Machine-learning estimates, not calculations

compound, method, remark, result
Fm-3m Ag(110) on F-43m YPtSb(110), ML-r²SCAN+rVV10, this method failed a lab check: work of separation, work of separation (WoS) 1.71 J/m²
Fm-3m Ac(110) on P4/mmm BaNb4O6(001), ML-r²SCAN+rVV10, -, work of separation (WoS) 2.26 J/m²
Fd-3m MgCu2(100) grown on Fm-3m holmium monosulfide (100), ML-r²SCAN+rVV10, -, work of separation (WoS) 1.5 J/m²
Pm-3m BaSnO3(100) on Ima2 Ba2In2O5(100), ML-r²SCAN+rVV10, -, work of separation (WoS) 2.37 J/m²
I-42d copper indium sulfide (110) grown on Cmcm Ca3VN3(001), ML-r²SCAN+rVV10, -, work of separation (WoS) 1.41 J/m²
I4/mcm dimolybdenum boride (001) grown on Fm-3m ytterbium(110), ML-r²SCAN+rVV10, -, work of separation (WoS) 2.33 J/m²
P-3m1 CaCd2Sb2(10-11) on R-3m BaGeF6(11-20), ML-r²SCAN+rVV10, -, work of separation (WoS) 0.39 J/m²
I-42d SiO2(001) on I4/mmm Ca2ZnN2(001), ML-r²SCAN+rVV10, -, work of separation (WoS) 2.74 J/m²
Fm-3m lanthanum dihydride (110) grown on F-43m gallium arsenide (110), ML-r²SCAN+rVV10, this method failed a lab check: work of separation, work of separation (WoS) 1.82 J/m²
Im-3m iron(110) grown on P-62m CaAgP(10-10), ML-r²SCAN+rVV10, this method failed a lab check: work of separation, work of separation (WoS) 2.83 J/m²
P4_2/mnm chromium dioxide (110) grown on Pm-3m Na3OCl(110), ML-r²SCAN+rVV10, this method failed a lab check: work of separation, work of separation (WoS) 1.07 J/m²
W(110) on CaTiO3(100) (orthorhombic perovskite structure), ML-r²SCAN+rVV10, this method failed a lab check: a work of adhesion's change between two substrates, interfacial cleavage energy 1.96 J/m²
Fm-3m titanium carbide (100) grown on Fm-3m nickel(100), ML-r²SCAN+rVV10, -, work of separation (WoS) 3.59 J/m²
I4/mmm In(110) on I-42d CuAlTe2(110), ML-r²SCAN+rVV10, this method failed a lab check: work of separation, work of separation (WoS) 0.65 J/m²
P63/mmc Co(10-10) on Pnma NdBO3(100), ML-r²SCAN+rVV10, this method failed a lab check: work of separation, work of separation (WoS) 1.42 J/m²
I-43d Y2C3(100) on Pca21 CoAsS(100), ML-r²SCAN+rVV10, this method failed a lab check: work of separation, work of separation (WoS) 2.26 J/m²
P4/nmm zirconium silicon sulfide (001) grown on P2_1/c tantalum oxynitride (100), ML-r²SCAN+rVV10, this method failed a lab check: work of separation, work of separation (WoS) 1.34 J/m²
Pm-3m PrCd(111) grown on Amm2 barium titanate (100), ML-r²SCAN+rVV10, this method failed a lab check: work of separation, work of separation (WoS) 2.33 J/m²
Fm-3m copper(100) grown on Fd-3m ZrW2(111), ML-r²SCAN+rVV10, -, work of separation (WoS) 4.14 J/m²
F-43m silicon carbide (111)B grown on P-3m1 tin disulfide (0001), ML-r²SCAN+rVV10, -, work of separation (WoS) 0.64 J/m²
Fddd RuAl2(111) on Cmcm DyCl3(001), ML-r²SCAN+rVV10, -, work of separation (WoS) 0.7 J/m²
Pm-3m NdCd(111) on P6/mmm YGa2(0001), ML-r²SCAN+rVV10, -, work of separation (WoS) 2.25 J/m²
R-3m Sb2Te3(0001) on Fm-3m ZrO2(111), ML-r²SCAN+rVV10, -, work of separation (WoS) 0.31 J/m²
Fd-3m LaNi2(110) on Fm-3m Al(100), ML-r²SCAN+rVV10, -, work of separation (WoS) 2.94 J/m²